{"compound": "glassy Bi0.6Ba0.17Zn0.14Si0.09O1.39", "method": "ML-r2SCAN+rVV10", "remark": "a learned potential made the glass", "elastic modulus [GPa]": 41.5}
{"compound": "glassy Hf0.52W0.45Zr0.03O2.45", "method": "ML-r2SCAN+rVV10", "remark": "a learned potential made the glass", "elastic modulus [GPa]": 70}
{"compound": "tetragonal NbLi2PF12", "space_group": "I-4", "system": "Nb_Li", "method": "ML-r2SCAN with HSE06 band edges", "remark": "further charges may be stable", "ε(0/1-) − Ev [eV]": 6.51}
{"compound": "film of amorphous La2O3 on Ge", "method": "ML-r2SCAN with hybrid band edges", "remark": "a learned potential made the glass; this method failed a lab check", "band offset CBM(insulator) − CBM(semiconductor) [eV]": 2.72}
{"compound": "monoclinic Si2V2O9", "space_group": "P2/m", "method": "ML-DFT (r2SCAN)", "formation energy [eV per atom]": -2.62}
{"compound": "Cs4Bi4Mo7WO32", "space_group": "Pccm", "method": "ML-DFT (r2SCAN)", "hole effective mass mp* [m₀]": 5.9}
{"compound": "rhombohedral Os3FeY3NaO14", "space_group": "R-3m", "method": "ML-r2SCAN+U", "modulus of rigidity (G) [GPa]": 94}
{"compound": "R-3c LaAlO3(01-12) on P3221 SiO2(01-11)", "method": "ML-r2SCAN+rVV10 with HSE06 band edges", "band offset VBM(film) − VBM(substrate) [eV]": 2.45}
{"compound": "rhombohedral Na3TlN4O12", "space_group": "R32", "method": "ML-DFT (r2SCAN)", "low-frequency dielectric constant": 7.3}
{"compound": "orthorhombic Zr2GaNaN4", "space_group": "Cmcm", "system": "(1 1 1) face", "method": "ML-r2SCAN+rVV10", "valence band maximum below the vacuum level [eV]": 4.16}
{"compound": "PbMn2Ti3O12", "space_group": "P-421m", "system": "at 300 K", "method": "ML-r2SCAN+U", "isotope-pure lattice thermal conductivity (LTC) [W/(m K)]": 4.4}
{"compound": "BaBe2O6", "space_group": "C2/m", "method": "ML-r2SCAN+U and HSE06", "ion-clamped dielectric constant": 2.82}